# Estimates from a network trained on simulations for real and hypothetical materials

Compound; Space group; Method; Predicted band gap [eV]
KLiTiO3; Cmcm; ML-HSE06; 5.09
Hf7Ge(CN2)16; C2; ML-HSE06; 3.78